Compound & Space group & Method & Vibrational free energy (100 K) [meV/atom] \\
\hline
CrAl4 & Im-3m & ML-r2SCAN & 47.7 \\